A fitted model's guesses for real and hypothetical materials (not first-principles results)

[ML-DFT (r2SCAN)] amorphous Se74B26 oxynitride with 45% N (remark: a learned potential made the glass): static dielectric constant = 9
[ML-DFT (r2SCAN)] 32.2MgO–28.9SiO2–27.8ZrO2–11.1B2O3 glass (mol%) (remark: a learned potential made the glass): static dielectric constant = 10
[ML-DFT (r2SCAN)] Sb65S35 glass (remark: a learned potential made the glass): static dielectric constant = 34
[ML-DFT (r2SCAN)] Al0.54La0.25Y0.13Hf0.08O0.646N0.596 glass (remark: a learned potential made the glass): static dielectric constant = 17
[ML-DFT (r2SCAN)] amorphous Te47Si32In21 oxide (remark: a learned potential made the glass): static dielectric constant = 12
[ML-DFT (r2SCAN)] amorphous Si65Pt29Ti6 oxide (remark: a learned potential made the glass): static dielectric constant = 5.7
[ML-DFT (r2SCAN)] Si0.9Al0.1O1.394N0.371 glass (remark: a learned potential made the glass): static dielectric constant = 5.0
[ML-DFT (r2SCAN)] amorphous Hf60Fe30Bi10 oxide (remark: a learned potential made the glass): static dielectric constant = 19
[ML-DFT (r2SCAN)] 53ZnO–21WO3–13SiO2–13GeO2 glass (mol%) (remark: a learned potential made the glass): static dielectric constant = 10
[ML-DFT (r2SCAN)] amorphous In46Mg37Al17 oxide (remark: a learned potential made the glass): static dielectric constant = 13
[ML-DFT (r2SCAN)] Pb0.44Al0.34Zr0.22O0.927N0.309 glass (remark: a learned potential made the glass): static dielectric constant = 19
[ML-DFT (r2SCAN)] 26.6Al2O3–44.3TiO2–29.1HfO2 glass (mol%) (remark: a learned potential made the glass): static dielectric constant = 17
[ML-DFT (r2SCAN)] BaO glass (remark: a learned potential made the glass): static dielectric constant = 18
[ML-DFT (r2SCAN)] Si0.7Ge0.24Ca0.06O0.871N0.713 glass (remark: a learned potential made the glass): static dielectric constant = 7.3
[ML-DFT (r2SCAN)] amorphous Al55Y28P17 oxide (remark: a learned potential made the glass): static dielectric constant = 10
[ML-DFT (r2SCAN)] amorphous La65Si21Fe14 oxide (remark: a learned potential made the glass): static dielectric constant = 20
[ML-DFT (r2SCAN)] 47.9TiO2–45.7SiO2–4.3B2O3–2.1Li2O glass (mol%) (remark: a learned potential made the glass): static dielectric constant = 9
[ML-DFT (r2SCAN)] amorphous Zr76Ta15Nb6Si3 oxide (remark: a learned potential made the glass): static dielectric constant = 23
[ML-DFT (r2SCAN)] Si0.82Ca0.13Al0.05O1.274N0.381 glass (remark: a learned potential made the glass): static dielectric constant = 6.3
[ML-DFT (r2SCAN)] Si0.64Zr0.19Al0.17O1.277N0.426 glass (remark: a learned potential made the glass): static dielectric constant = 8
[ML-DFT (r2SCAN)] 31.2B2O3–58.2SiO2–10.6P2O5 glass (mol%) (remark: a learned potential made the glass): static dielectric constant = 3.8
[ML-DFT (r2SCAN)] 69.7HfO2–12.4Al2O3–18SiO2 glass (mol%) (remark: a learned potential made the glass): static dielectric constant = 14
[ML-DFT (r2SCAN)] amorphous Si73Hf19Y8 oxide (remark: a learned potential made the glass): static dielectric constant = 6.3
[ML-DFT (r2SCAN)] 53.3CaO–38SiO2–8.7P2O5 glass (mol%) (remark: a learned potential made the glass): static dielectric constant = 8